Task: estimate the ML-r2SCAN result for crystalline Hf3NbN4 on amorphous Al2O3 with 4.5 O/nm² between them (remark: a learned potential made the glass; this method failed a lab check).
Answer: effective work function 4.46 eV